At the ML-DD-r2SCANH with spin-orbit coupling level, rubidium zirconate (Rb2ZrO3) in P43212, #96 shows a predicted band gap of 7.0 eV.
According to ML-HSE06, PtSc4Se3 in I4/mmm, #139 has a predicted band gap of 0.0 eV.
According to ML-HSE06, ZnCuS2 in R3m, #160 has a predicted band gap of 0.0 eV.
At the ML-HSE06 level, CaPbRb2Cl6 in P21/c, #14 shows a predicted band gap of 5.3 eV.
At the ML-HSE06 level, Ni2V3Si4 in C2/m, #12 shows a predicted band gap of 0.0 eV.
According to ML-GW (G0W0 from r2SCAN), SbCSe3 in R-3 has a predicted band gap of 1.2 eV.
According to ML-HSE06, Bi5La3O12 in C2/m, #12 has a predicted band gap of 3.4 eV.
According to ML-HSE06, Cs14Pu7MnCl28F17 in P21 has a predicted band gap of 2.2 eV.
According to ML-GW (G0W0 from r2SCAN), CoCuRbO2 in P-421m, #113 has a predicted band gap of 2.0 eV.
According to ML-HSE06, MnZr4Ca2As2 in P-62m, #189 has a predicted band gap of 0.0 eV.
At the ML-HSE06 level, thallium difluorophosphate (TlPO2F2) in Cmcm, #63 shows a predicted band gap of 5.5 eV.
At the ML-G0W0 with spin-orbit coupling level, Bi4Ca3Sb9As4 in P1, #1 shows a predicted band gap of 0.5 eV.
At the ML-HSE06 level, TaRuSr2P in P4/mmm, #123 shows a predicted band gap of 0.0 eV.
At the ML-HSE06 level, SrSi3As2S9 in P21/m, #11 shows a predicted band gap of 2.9 eV.
At the ML-HSE06 level, AlSr2SbO3F4 in Pm, #6 shows a predicted band gap of 4.9 eV.
At the ML-HSE06 level, Ir5Mn5Ca6Sr4O30 in Amm2, #38 shows a predicted band gap of 0.0 eV.
At the ML-HSE06 level, VFe2Ni3Ge2O12 in P-1 shows a predicted band gap of 2.5 eV.
According to ML-HSE06, PtS2Cl8 in P-1, #2 has a predicted band gap of 2.9 eV.
According to ML-HSEsol, Pt16Mg8O55Te in P1, #1 has a predicted band gap of 0.8 eV.
At the ML-HSE06 level, barium tetrafluoroborate (Ba(BF4)2) in P-4n2, #118 shows a predicted band gap of 10.3 eV.
At the ML-HSE06 level, NaCsGeF6 in P312 shows a predicted band gap of 8.5 eV.
According to ML-HSE06, V8Si3O16 in P3 has a predicted band gap of 1.3 eV.
According to ML-HSE06, Na2PS3 in P21/c, #14 has a predicted band gap of 4.1 eV.
At the ML-HSE06 level, PaLiP2 in P2/m, #10 shows a predicted band gap of 1.1 eV.
At the ML-HSE06 level, NbTiMgLiO6 in R3, #146 shows a predicted band gap of 5.2 eV.
At the ML-evGW0 level, Bi2Te3Rh2S3 in P63/mmc, #194 shows a predicted band gap of 0.5 eV.
At the ML-HSE06 level, C17H8I2O3 in C2/c shows a predicted band gap of 3.0 eV.
At the ML-HSE06 level, Mg5ZrAg4In2 in P4/mmm shows a predicted band gap of 0.0 eV.
According to ML-HSE06, Cr3Ca5O16 in P-62m, #189 has a predicted band gap of 2.5 eV.
According to an ML model of an optimally tuned hybrid with spin-orbit coupling, La6TeO12 in R-3, #148 has a predicted band gap of 5.3 eV.
At the ML model of an optimally tuned hybrid with spin-orbit coupling level, Be2Ge2Sb3As in C2, #5 shows a predicted band gap of 0.6 eV.
According to ML-HSE06, Hf5Rb4O12 in P-3m1, #164 has a predicted band gap of 5.0 eV.